CaIrAgGa2 (space group P4/nmm, tetragonal); ML-DFT (r2SCAN); bulk elastic modulus: 93 GPa
La2OSe2 (space group Pnma, orthorhombic); ML-DFT (r2SCAN); bulk elastic modulus: 56 GPa
CdO (space group F-43m), Cd migration by the interstitial mechanism, charge: 2, path: the easiest; ML-r2SCAN+rVV10 on a learned potential's paths; migration barrier: 0.31 eV
TaAlCu2BAs3Se8 (space group I-43m, cubic); ML-hybrid DFT (HSE06); predicted E_gap: 1.92 eV
Y2ScGa2 (space group C2/m); ML-DFT (r2SCAN); bulk resistivity at room temperature: 124 μΩ cm
Li2WO4 (space group Pnma, orthorhombic); ML-hybrid DFT (HSE06); high-frequency dielectric constant: 2.86
ZrTe2O8 (space group C2/m); ML-DFT (r2SCAN); predicted E_gap: 2.25 eV
Pb6Au2Zn (space group P4/mmm); ML-r2SCAN+rVV10; plasma energy ħω_p: 6.14 eV